Read every value below as a machine-learned estimate of what the stated method would give, not as a calculation or measurement. Some random noise has been added.

The ML-r2SCAN+rVV10 number for the impurity-modified work of separation of Cu(111) on B-terminated aluminium diboride-type NbB2(0001) with 9.3e14 atoms/cm² of oxygen where the two meet (remark: this method has passed no lab check, and failed one on pairs that react) is about 1.38 J m⁻².
The ML-r2SCAN+rVV10 number for the film-substrate work of separation (including relaxation, with the impurity remaining on the surface where it is more stable) of the Ru(0001)/spinel-type MgGa2O4(001) stack with 5.8e14 atoms/cm² of boron between the layers (remark: this method failed a lab check: a work of adhesion's change between two substrates) is 1.9 J m⁻².
System: the Ta(110)/wurtzite-type GaN(10-10) stack with an amount of fluorine equivalent to 1/4 ML between the layers (remark: this method failed its lab check); functional: ML-r2SCAN+rVV10; work of separation (relaxed, with the impurity staying on whichever surface gives the lower energy): 2.3 J m⁻².
The value we adopt for the ML-r2SCAN+rVV10 interfacial work of separation (both surfaces relaxed, impurity retained by the one that binds it more strongly) of an interface holding 2.1e14 atoms/cm² of aluminum between Tl(0001) and molybdenum disilicide-type MoSi2(101) (remark: this method has passed no lab check, and failed one on pairs that react) is 1.3 J m⁻².
If ML-DFT (r2SCAN) is used for Co(0001) on delafossite-type PtCoO2(01-12) with 5.8 atoms/nm² of boron trapped beneath the film (remark: not checked against measurements), the resulting work of separation after relaxation is about 2.8 J m⁻².
If you need the separation energy per unit area (after relaxation, impurity kept on the side that minimizes the energy) for the Bi(0001)/Ta-terminated aluminium diboride-type TaB2(0001) interface with oxygen at 2.00 monolayer coverage (remark: not checked against measurements), ML-DFT (r2SCAN) gives about 0.12 J m⁻².
Using ML-DFT (r2SCAN), we find that the relaxed film-substrate work of separation for O-terminated delafossite-type PdCoO2(0001) coated with Ru(0001), with hydrogen at 0.86 monolayer coverage at the boundary (remark: not checked against measurements) is 1.08 J m⁻².
Applied to the Cr(110)/Pb-terminated tetragonal perovskite-type PbTiO3(100) junction incorporating 1.2e15 boron atoms per square centimetre (remark: not checked against measurements), ML-DFT (r2SCAN) gives the impurity-modified work of separation as about 1.2 J m⁻².
Estimated relaxed separation energy per unit area for Pb(111) on V-terminated 211 MAX-type V2AlC(0001) with 10.7 atoms/nm² of fluorine trapped beneath the film (remark: not checked against measurements) (ML-DFT (r2SCAN)): 0.1 J m⁻².
